Estimates, from a fitted model

Columns: ML-estimated T_m [K]; ML-estimated Debye temperature Θ_D [kelvin]; ML-estimated mean atomic volume [Å³/atom]; ML-estimated Young's modulus [GPa]
Tb26Cr8Sn9: 1600, 226, 26.4, 86
CaCu6: 1200, 329, 14.65, 105
Ca2CoBr6 (calcium cobalt bromide): 900, 165, 29.7, 23.6
I6Rb2Se: 690, 109, 41.1, 15.0
Bi6O23P2Sr9: 1400, 289, 16.41, 78
BrCeN: 1500, 245, 21.4, 74
Pb2SeCl2: 850, 157, 27.8, 38.1
CsGe3 (cesium germanide): 790, 182, 30.8, 32.5
Tb2SnI8 (terbium tin iodide): 860, 117, 41.7, 20.0
La2Cd3Si5: 1300, 324, 21.3, 102
Pt2CuSi: 1400, 269, 13.55, 178
Mg-Be compound MgBe5 (P6/mmm): 1600, 1059, 10.15, 209
Ce-Pt compound CePt2: 2100, 223, 19.33, 168
Br2CdO6: 620, 228, 15.61, 37.7
Nb6N5 (niobium nitride): 2500, 557, 11.48, 412
Ti0.31Hf0.69Te2: 1500, 173, 28.6, 47.5